# Surrogate-model predictions

With ML-r2SCAN, we obtain for Li3ReN3 [P21/c] a formation energy from the elements of -0.66 eV atom⁻¹.
Calculations on Hf8GeSi7 [P-1, triclinic] with ML-PBEsol yield a formation energy from the elements of -0.85 eV atom⁻¹.